Please note that all values here are machine-learned estimates of the indicated method's results, not actual calculations or measurements. Some random noise has been added.

Evaluating the impurity-modified work of separation for Na(110)/TaN-ended TaN(0001) (ε-TaN structure) with 11.8 Ti atoms per square nanometre between film and substrate (remark: not checked against measurements) with surrogate r2SCAN gives 1.3 J/m².
The surrogate HSE06 result for the interstitial detachment energy (cost of moving the added interstitial far from the cluster, all species neutral) of the B interstitial trapped by a vacant site bordered by four Ga in substitutional positions in silicon is 4.0 eV.
If you need the dopant segregation energy (positive if the dopant prefers the semiconductor interior to every interface site) for the Fe_i defect at the interface between amorphous Hf0.5Zr0.5O1.45N0.36 and Si(001) (remark: an idealized interface; a learned potential made the glass), surrogate r2SCAN gives -0.4 eV.
Our surrogate HSE06 estimate of the binding energy (drop in energy from two distant neutral defects to one neutral pair) for a single Zr interstitial immediately neighbouring substitutional As on the Ti site in rutile TiO2 is about 0.7 eV.
We report the surrogate r2SCAN segregation energy (final minus initial energy as the dopant leaves the semiconductor interior for the best interface site) for Mo at an interstitial site at the Re/Si(111) interface (remark: an idealized interface) as about -2.26 eV.
This section concerns a single Mg atom replacing Si in the first coordination shell of one Bi atom in place of a host Si atom in SiGe (F-43m), whose binding energy (separated minus paired, all defects neutral) in surrogate HSE06 is 1.4 eV.
